ML estimates for materials that may not exist (not first-principles results)

B6 Mg4 O12 S1 (I-43m), at T = 300 K by ML-r2SCAN => median group velocity of heat-carrying phonons 4.77 km/s
Cd3 Ge2 Te9 Zr2 (R3) by ML-r2SCAN+rVV10 => bulk-to-shear modulus ratio 2.05
CaGa2La (Pnma) by ML-r2SCAN => ε_2^inter(1.25 eV) 21.6
Al1 C2 Na1 O6 (C2/c) by ML-r2SCAN => energy separation between the two highest valence bands 0.013 eV